# Approximate values from a learned model (not simulated directly)

WAl2AsS2 (I-4m2) was studied in ML-DFT-r2SCAN, where its maximum clamped-film piezoelectric constant e31,f equals 0.11 C m⁻².

RuOs₃Ni₂Hf₈ (P-31m, no. 162) was studied in ML-DFT-r2SCAN, where its longitudinal acoustic velocity equals 4.4 km/s.

ordered Mg₀.₇₅Zn₀.₂₅Cu₂ (R3m, no. 160) was studied in ML-DFT-r2SCAN, where its E_coh with spin-orbit coupling equals 3.2 eV per atom.

C13H10BF2N3 (Cc) was studied in ML-r²SCAN+rVV10 shifted to the HSE06 gap, where its real refractive index (589 nm) equals 2.3.

CoSc₃C (R-3m, no. 166) was studied in ML-DFT-r2SCAN, where its bulk modulus under hydrostatic loading equals 88 GPa.

C8H9P3O2 (P-1) was studied in ML-DFT-HSE06, where its predicted band gap with SOC equals 4.8 eV.

O₁₀H₇N₃ (P-1, no. 2) was studied in ML-r²SCAN+rVV10, where its electron DOS mass mde equals 10 m_e.

AlY₂Si (Amm2, no. 38) was studied in ML-DFT-r2SCAN, where its root-mean-square Fermi velocity equals 4.1 ×10⁵ m/s.

Within ML-DFT-r2SCAN, Ru₂Ta₅ (R-3m, no. 166) is found to have an elastic stiffness C44 of 107 GPa.

Within ML-DFT-r2SCAN, Pt₄Fe₃InMg₂Ba (Amm2, no. 38) is found to have an elastic stiffness C11 of 150 GPa.

Within ML-r²SCAN+rVV10, Ca2YN (P4/nmm) is found to have an ε″ (interband, 1 eV) of 21.

Within ML-DFT-r2SCAN, La₂Hf₂TiAs₄Pd (I-4m2, no. 119) is found to have a longitudinal acoustic velocity of 4.4 km/s.

Within ML-DFT-r2SCAN, Sc2In4O9 (P-3c1) is found to have an effective hole mass parallel to the ab plane of 2.9 m_e.

Ag3Pd4Ge4 (Immm) was studied in ML-DFT-r2SCAN, where its minimum plasma frequency equals 4.0 eV.

Within ML-HSE06+SOC, the AlAsSb (Sb content 93.75%)/ZnSTe (Te content 31.25%) heterojunction, (001) orientation, at the in-plane lattice constant of In₀.₁₂₅Ga₀.₈₇₅Sb is found to have a predicted energy gap of ZnS₀.₆₈₇₅Te₀.₃₁₂₅ of 0.8 eV.

BaNi2Si (Pmmn) was studied in ML-DFT-r2SCAN, where its ε″ (interband, 0.5 eV) equals 21.